{"formula": "amorphous B60Lu40 oxynitride with 15% N", "xc": "ML-r2SCAN+rVV10", "remark": "a learned potential made the glass", "average bond length [Å]": 1.915}
{"formula": "trigonal Sc9Be2Rh3S6O4", "sg": "P-3m1", "xc": "ML-DFT-r2SCAN", "interband part of Im ε(ω) at a photon energy of 5 eV": 5.51}
{"formula": "rhombohedral Mg2NiWO6", "sg": "R3", "xc": "ML-r2SCAN+U", "Debye temperature from the mean phonon frequency [K]": 739}
{"formula": "trigonal Ba5In4Pd3O17", "sg": "P31m", "xc": "ML-r2SCAN shifted to the HSE06 gap", "n at 589 nm": 2.40}
{"formula": "monoclinic CuMnW2O8", "sg": "C2/c", "xc": "ML-DFT-r2SCAN", "estimated minimum vertical gap between the valence and conduction bands [eV]": 0.48}
{"formula": "SrPdCl2F4", "sg": "P3", "xc": "ML-r2SCAN+rVV10", "hole density-of-states effective mass [mₑ]": 9.6}
{"formula": "rhombohedral Ca3Mg6Zn2Ir3Pd", "sg": "R-3m", "xc": "ML-DFT-r2SCAN", "CIE L*": 79.0}
{"formula": "monoclinic LuScAl2Cu2O8", "sg": "P21/m", "xc": "ML-DFT-r2SCAN", "net magnetization [T]": 0.003}